Estimated by a model fitted to DFT

the PdTe2(0001)/Pb(111) interface was studied in ML-estimated r2SCAN+rVV10, where its work of separation equals 0.89 J/m².